Estimated by a model fitted to DFT

Y5Si3(10-10) covered by NbIr(100) by estimated r2SCAN+rVV10 => work of separation 4.41 J m-2
Fm-3m Ir(100) on I4/mcm Zr2Ni(211) by estimated r2SCAN+rVV10 => work of separation 6.12 J m-2
LuN(100) covered by Pd2Si(10-10) by estimated r2SCAN+rVV10 (remark: this method failed a lab check: work of separation) => work of separation 2.45 J m-2
CaWO4(112) covered by Ta3Al2C(100) by estimated r2SCAN+rVV10 (remark: this method failed a lab check: work of separation) => work of separation 1.7 J m-2
YNbO4(22-1) covered by V2C(010) by estimated r2SCAN+rVV10 (remark: this method failed a lab check: work of separation) => work of separation 2.54 J m-2
Pnma SrSnO3(010) on F-43m CdS(100) by estimated r2SCAN+rVV10 => work of separation 1.38 J m-2
Fm-3m Li2S(111) on Pnma YCuS2(001) by estimated r2SCAN+rVV10 => work of separation 0.54 J m-2
W5Si3(100) covered by In(110) by estimated r2SCAN+rVV10 => work of separation 2.25 J m-2
Zr3O(0001) covered by CuAl2(110) by estimated r2SCAN+rVV10 => work of separation 3.4 J m-2
ZnAl2O4(111) covered by SrTl(111) by estimated r2SCAN+rVV10 (remark: this method failed a lab check: work of separation) => work of separation 2.69 J m-2
hexagonal Co(10-10) covered by ZrTe(10-11) by estimated r2SCAN+rVV10 => work of separation 3.11 J m-2
La(001) on TiN(110) (rock salt structure) by estimated r2SCAN+rVV10 (remark: this method has passed no lab check, and failed one on pairs that react) => work of separation 2.78 J m-2
NaBr(100) covered by TlBiS2(10-14) by estimated r2SCAN+rVV10 => work of separation 0.51 J m-2
triclinic HfZrO4(110) [baddeleyite (110)] covered by TiO2(100) (P4_2/mnm) by estimated r2SCAN+rVV10 => work of separation 1.29 J m-2
YB4(001) covered by MoSi2(001) by estimated r2SCAN+rVV10 => work of separation 3.11 J m-2
Tl(10-10) covered by MnGa(001) by estimated r2SCAN+rVV10 => work of separation 1.87 J m-2
LiF(100) covered by PbTi3O7(001) by estimated r2SCAN+rVV10 => work of separation 0.57 J m-2
SnO2(101) covered by PtO2(110) by estimated r2SCAN+rVV10 => work of separation 1.9 J m-2
Fm-3m LaTe(100) on P63/mmc Ti2AlN(10-10) by estimated r2SCAN+rVV10 => work of separation 0.99 J m-2
TlBr(100) covered by BaMg2Sb2(0001) by estimated r2SCAN+rVV10 => work of separation 0.39 J m-2
NbIr(101) covered by Mo3Si(110) by estimated r2SCAN+rVV10 => work of separation 4.55 J m-2
Pm-3m Ni3Si(100) on Fm-3m TmN(100) by estimated r2SCAN+rVV10 (remark: this method failed a lab check: work of separation) => work of separation 3.22 J m-2
MgSiAs2(001) covered by Cu(100) by estimated r2SCAN+rVV10 (remark: this method failed a lab check: work of separation) => work of separation 2.07 J m-2
ScNi2(111) covered by ScPt3(111) by estimated r2SCAN+rVV10 => work of separation 4.09 J m-2